Machine-learning estimates, not calculations

CdTe, vanadium hopping between interstitial positions, charge state +2
functional: estimated r2SCAN meta-GGA
migration barrier: 0.97 eV

La2O3 (P-3m1), Y migration by the interstitial mechanism, hexagonal, charge +3
functional: ML-HSE06 hybrid DFT
migration barrier: 1.53 eV

C54 TiSi2, nitrogen–vacancy pair moving on the titanium sublattice
functional: surrogate r2SCAN meta-GGA
migration barrier: 4.26 eV

InP, nickel hopping between interstitial positions, charge state +1
functional: ML-estimated HSE06 hybrid DFT
migration barrier: 0.55 eV

Si, tantalum hopping between interstitial positions, charge state +3
functional: ML-HSE06 hybrid DFT
migration barrier: 1.96 eV

bixbyite Sc2O3, platinum hopping between interstitial positions, charge state +2
functional: estimated HSE06 hybrid DFT
migration barrier: 1.84 eV

fluorite-type CoSi2, ruthenium–vacancy pair moving on the silicon sublattice
functional: ML-estimated r2SCAN meta-GGA
migration barrier: 1.96 eV

ZnTe, platinum hopping between interstitial positions, charge state +2
functional: estimated r2SCAN meta-GGA
migration barrier: 0.64 eV

corundum Al2O3, copper–vacancy pair moving on the aluminum sublattice, charge state -4
functional: surrogate r2SCAN meta-GGA
migration barrier: 2.28 eV

4H-SiC, copper–vacancy pair moving on the silicon sublattice, charge state -1
functional: ML-predicted r2SCAN meta-GGA
migration barrier: 3.78 eV

ordered zinc-blende Si0.5Ge0.5, phosphorus hopping between interstitial positions, charge state 0
functional: ML-predicted HSE06 hybrid DFT
migration barrier: 0.73 eV

fluorite-type CaF2, arsenic hopping between interstitial positions, charge state +3
functional: surrogate r2SCAN meta-GGA
migration barrier: 1.95 eV